Output of a DFT surrogate (not first-principles results)

We ran ML-r2SCAN on Hf$_{4}$Sn$_{2}$C$_{3}$ (space group P2/m, #10) and found that its estimated energy gap is 0.00 eV.